Machine-learning estimates, not calculations

Task: estimate the estimated HSE06 result for a Fe_i interstitial beside Pt substituting for Si in silicon.
Answer: association energy for Pt_Si(-1) + Fe_i(0) → Pt_Si–Fe_i(-1) 0.91 eV

Task: estimate the ML-HSE06 result for the Ga_Ge-Mn_i complex in α-Ge.
Answer: complex binding energy for total charge +1 0.83 eV

Task: estimate the surrogate HSE06 result for a vacancy left by a missing O atom as a nearest neighbour of Ca on the Zn sublattice in InGaZnO4 in P2/m (an ordered alloy).
Answer: binding energy when E_F lies at the valence band's top -0.06 eV

Q: What does estimated HSE06 give for Al substituting for Mo paired with H at an interstitial site at nearest-neighbour distance in 2H-MoS2 in P63/mmc?
A: The binding energy (positive if they attract) (Al_Mo(-2) + H_i(+1) → Al_Mo–H_i(-1)) is 1.35 eV.

Q: What does surrogate HSE06 give for the Mo_B-Ta_B pair in bulk hexagonal BN?
A: The neutral complex dissociation energy is 1.48 eV.

Q: What does ML-HSE06 give for Ti on the Zn site paired with a Zn vacancy in sphalerite ZnSe?
A: The binding energy of the pair in charge state +1 is 1.01 eV.

Q: What does estimated HSE06 give for Ge substituting for Hf immediately neighbouring the La_Zr substitutional defect in Hf0.5Zr0.5O2 in hafnia's polar orthorhombic form, with Hf and Zr in alternate (001) planes?
A: The pair binding energy for a Fermi level at mid-gap is 0.44 eV.

Task: estimate the surrogate HSE06 result for the Mo_Ga-K_i pair in β-Ga2O3 in C2/m.
Answer: binding energy, neutral complex from neutral partners 0.11 eV

Q: What does surrogate HSE06 give for substitutional Ga on the Sn sublattice next to interstitial Co in rutile SnO2 in P42/mnm?
A: The binding energy for all-neutral constituents is 2.97 eV.

Task: estimate the ML-HSE06 result for the O_N-Si_N pair in wurtzite AlN.
Answer: binding energy of the pair in charge state +2 -0.24 eV

Task: estimate the surrogate HSE06 result for the nearest-neighbour configuration of Ba substituting for Zr and one Ga atom in place of a host Zr atom in monoclinic ZrO2.
Answer: binding energy of the complex formed via Ba_Zr(0) + Ga_Zr(-1) → Ba_Zr–Ga_Zr(-1) 1.66 eV

Task: estimate the estimated HSE06 result for the Ge_Ga-Be_i complex in alpha-GaN.
Answer: binding energy (Fermi level at the conduction band's bottom) 0 eV

Task: estimate the surrogate HSE06 result for the 1NN complex of the Co interstitial with the Li_i defect in wurtzite ZnO in P63mc.
Answer: charge-neutral pair binding energy -0.4 eV

Q: What does ML-estimated HSE06 give for a molybdenum atom occupying a hafnium site paired with sulfur on the oxygen site in monoclinic HfO2 in P21/c?
A: The fixed-charge binding energy for Mo_Hf(-3) + S_O(-1) → Mo_Hf–S_O(-4) is 1.21 eV.

Task: estimate the estimated HSE06 result for P substituting for Al next to an extra, interstitial H atom in θ-Al2O3.
Answer: binding energy (positive if they attract) (between neutral defects) 2.63 eV

Q: What does ML-HSE06 give for nitrogen on the oxygen site beside a F_O substitution in rutile (TiO2)?
A: The energy gain upon F_O(+1) + N_O(+4) → F_O–N_O(+5) is -0.01 eV.

Task: estimate the surrogate HSE06 result for the Cl_As-V_As pair in zinc-blende GaAs.
Answer: neutral-state association energy 1.4 eV

Task: estimate the ML-estimated HSE06 result for a complex of a single B atom replacing Ge and the Y_Ge substitutional defect at nearest-neighbour separation in quartz-type GeO2.
Answer: binding energy (positive if they attract) (between neutral defects) 1.75 eV

Q: What does ML-estimated HSE06 give for substitutional Fe on the Si site adjacent to a single F atom replacing O in α-quartz SiO2 in P3221?
A: The pair binding energy (F_O(+1) + Fe_Si(-1) → F_O–Fe_Si(0)) is 2.25 eV.

Task: estimate the estimated HSE06 result for Be on Si's site next to interstitial Na in 4H-SiC.
Answer: binding energy in the neutral charge state 3.91 eV

Task: estimate the ML-HSE06 result for a Hf_Cu substitution next to substitutional Zr on the Cu sublattice in cuprite Cu2O.
Answer: energy gain upon Hf_Cu(+1) + Zr_Cu(+1) → Hf_Cu–Zr_Cu(+2) -0.21 eV